ML estimates for possibly hypothetical materials:

According to ML-r2SCAN+rVV10, Ge18H12Cl2F2S4 (No. 2) has a CBM effective mass of 0.60 m0. At the ML-r2SCAN level, Ni5Ga5Al3Ge5 (No. 59) shows an estimated bandgap energy of 0.00 eV.